Estimated by a model fitted to DFT

Fm-3m CoSi2(111) on Fm-3m Pd(100); surrogate r2SCAN+rVV10; W_sep: 4.09 J/m²
SnSe(100) [Pnma]/tetragonal Ba2PbO4(112); surrogate r2SCAN+rVV10; W_sep: 0.96 J/m²
tetragonal FeNi(100)/monoclinic BiVO4(010); surrogate r2SCAN+rVV10 (remark: this method failed a lab check: work of separation); W_sep: 2.06 J/m²
cubic GaSb(100)/tetragonal MgSiAs2(101); surrogate r2SCAN+rVV10; W_sep: 1.1 J/m²
cubic TiRu(110)/tetragonal ZrAl3(101); surrogate r2SCAN+rVV10; W_sep: 3.78 J/m²
cubic FeNi3(111)/P-AuBr(001); surrogate r2SCAN+rVV10 (remark: this method failed a lab check: work of separation); W_sep: 0.63 J/m²
Pm-3m NdCd(111) on F-43m InSb(100); surrogate r2SCAN+rVV10 (remark: this method failed a lab check: work of separation); W_sep: 2.05 J/m²
cubic Fe4N(111)/ilmenite-type CaSnO3(0001); surrogate r2SCAN+rVV10 (remark: this method failed a lab check: work of separation); W_sep: 1.28 J/m²
fcc Au(100)/anti-ThCr2Si2-type Gd2BiO2(101); surrogate r2SCAN+rVV10; W_sep: 1.37 J/m²
trigonal Ag2F(01-11)/hexagonal BN(0001); surrogate r2SCAN+rVV10 (remark: this method failed a lab check: work of separation); W_sep: 0.43 J/m²
rhombohedral KNdTe2(10-11)/hexagonal SrAgP(10-10); surrogate r2SCAN+rVV10; W_sep: 0.71 J/m²
Fd-3m ZrMo2(111) on Cmc21 Al4CO4(110); surrogate r2SCAN+rVV10 (remark: this method failed a lab check: work of separation); W_sep: 2.21 J/m²
hexagonal Be(0001)/cubic VN(100); surrogate r2SCAN+rVV10; W_sep: 1.86 J/m²
Re(0001) on IrSi(011); surrogate r2SCAN+rVV10 (remark: this method has passed no lab check, and failed one on pairs that react); W_sep: 3.95 J/m²
I-42m V3S(110) on P21/c Ag2SiS3(001); surrogate r2SCAN+rVV10 (remark: this method failed a lab check: work of separation); W_sep: 1.34 J/m²
L10 MnPt(110)/cubic PbSe(110); surrogate r2SCAN+rVV10 (remark: this method failed a lab check: work of separation); W_sep: 1.43 J/m²
I-42m V3S(110) on C2/c ZrMo2O8(001); surrogate r2SCAN+rVV10 (remark: this method failed a lab check: work of separation); W_sep: 2.3 J/m²
orthorhombic PtGe2(010)/cubic Ca(110); surrogate r2SCAN+rVV10; W_sep: 2.63 J/m²
P63/mmc Ti(0001) on R-3m RbLaS2(0001); surrogate r2SCAN+rVV10 (remark: this method failed a lab check: work of separation); W_sep: 0.28 J/m²
tetragonal Zr3Te(110)/cubic RuS2(100); surrogate r2SCAN+rVV10 (remark: this method failed a lab check: work of separation); W_sep: 3.85 J/m²
TiSi2(010) [Fddd]/hexagonal WSe2(0001); surrogate r2SCAN+rVV10 (remark: this method failed a lab check: work of separation); W_sep: 0.42 J/m²
hexagonal PtSn(10-11)/hexagonal NdGa2(10-12); surrogate r2SCAN+rVV10; W_sep: 2.84 J/m²
NaCl-type TbTe(100)/tetragonal AgInSe2(110); surrogate r2SCAN+rVV10 (remark: this method failed a lab check: work of separation); W_sep: 0.8 J/m²
cubic HfRu(110)/cubic SiC2N4(110); surrogate r2SCAN+rVV10 (remark: this method failed a lab check: work of separation); W_sep: 1.18 J/m²
rhombohedral KBrO3(11-20)/rhombohedral RbSmS2(11-20); surrogate r2SCAN+rVV10; W_sep: 0.75 J/m²
orthorhombic Ir2Si(010)/cubic SrMnO3(110); surrogate r2SCAN+rVV10 (remark: this method failed a lab check: work of separation); W_sep: 2.21 J/m²
Au(001) on Si-terminated RuSi(111); surrogate r2SCAN+rVV10 (remark: this method has passed no lab check, and failed one on pairs that react); W_sep: 2.76 J/m²
Ti(0001) on AlPO4(10−12); surrogate r2SCAN+rVV10 (remark: this method failed a lab check: a work of adhesion's change between two substrates); W_sep: 2.38 J/m²
Pd(111) on NbSi2(11−21); surrogate r2SCAN+rVV10 (remark: this method has passed no lab check, and failed one on pairs that react); W_sep: 4.55 J/m²
Cmcm CaTi2O4(010) on P21/m MoTe2(001); surrogate r2SCAN+rVV10; W_sep: 0.92 J/m²
Fm-3m AgCl(100) on Fm-3m SnF3(100); surrogate r2SCAN+rVV10; W_sep: 0.32 J/m²
Im-3m Fe(100) on P42/mnm TaO2(100); surrogate r2SCAN+rVV10; W_sep: 2.37 J/m²